Output of a DFT surrogate for possibly hypothetical materials:

ErScTi$_{2}$N$_{4}$ [P6$_{3}$mc, no. 186] | ML-DFT-PBEsol | resistivity ρ at 300 K 35.1 micro-ohm cm
Zn$_{3}$Al$_{2}$B$_{2}$ [P2/m, no. 10], (10-1)-oriented surface | ML-DFT-r2SCAN | surface energy 0.96 J/m2
Y$_{2}$SiO$_{5}$(20-1) (C2/c)/YOF(0001) (R-3m) junction | ML-r2SCAN+rVV10 (remark: this method failed a lab check) | work of separation 1.01 J/m2
MgNiSnO$_{4}$ [Imm2, no. 44], (411)-oriented surface, from the bulk band edges | ML-DFT-HSE06 | IP 6.36 eV
Hf2ZrCrN4 [R-3m] | ML-DFT-r2SCAN | shear modulus 158 GPa
Ti$_{4}$C$_{2}$Bi$_{2}$O [P-3m1, no. 164], (0001)-oriented surface | ML-DFT-r2SCAN | energy of nitrogen adsorption with the regularized-restored SCAN (r²SCAN) functional 1.56 eV
Li$_{2}$Ti$_{4}$O$_{9}$ [C2/m, no. 12], neutral lithium-site vacancy, lithium chemical potential at its upper limit | ML-DFT-r2SCAN | defect formation energy 5.38 eV
HgInGaTe$_{2}$S$_{2}$ [C2, no. 5], (001)-oriented surface | ML-DFT-r2SCAN | surface energy 0.33 J/m2
amorphous In$_{0.56}$Ba$_{0.44}$O$_{x}$ | ML-r2SCAN with HSE06's shift (remark: a learned potential made the glass; this method failed a lab check) | predicted Tauc bandgap E$_{g}$ 2.71 eV
amorphous Si40Sr36Al24 oxynitride with 23% N | ML-DFT-HSE06 (remark: a learned potential made the glass) | predicted electronic gap counting tail states 4.03 eV
amorphous Ge–Te–Se (47 at.% Ge, 34 at.% Te and 19 at.% Se) | ML-DFT-r2SCAN (remark: a learned potential made the glass) | ε$_{s}$ 27.3
cadmium zirconate [R3c, no. 161] | ML-DFT-HSE06 | static dielectric constant κ 26.0